These calculated values have been blurred a little, so none is exact

With approximate HSE06, we obtain for Al on Si's site next to Si on C's site in 4H-SiC in P63mc an association energy for (Al_Si-Si_C)[+] from Al_Si[0] + Si_C[+] (positive = bound) of 1.07 eV.

With approximate HSE06, we obtain for the Zn_Ga–Be_i center in gallium(III) nitride (GaN) an association energy for n-type limit, EF = Ec (positive = bound) of 1.52 eV.